Machine-learning estimates, not calculations

{"compound": "Co2FeGa(100) deposited on NbC(100)", "method": "ML-predicted r²SCAN+rVV10", "work of separation [J/m²]": 3}